These calculated values have been blurred a little, so none is exact.

Property: transition level below conduction band (-1/-2); system: La on Hf's site next to N on O's site in HfSiO4 (I41/amd); approximate HSE06 value: about 3.99 eV.
With exchange and correlation described by approximate HSE06, the binding energy (positive if they attract) (Fermi level at the conduction band's bottom) for a sodium atom occupying a magnesium lattice site adjacent to the magnesium vacancy in rock salt MgO is about -0.59 eV.
Within approximate HSE06, the transition level above valence band (+4/+3) for Al on Sc's site next to N on O's site in cubic Sc2O3 (Ia-3) (remark: the host may rearrange around Al_Sc–N_O(+3)) comes to about 1.24 eV.
The approximate r2SCAN prediction for the upper bound on the migration barrier (in all three dimensions) of interstitial calcium (Ca_i) diffusion in θ-Al2O3 (C2/m, no. 12, 2+ charge state) is about 2.9 eV.
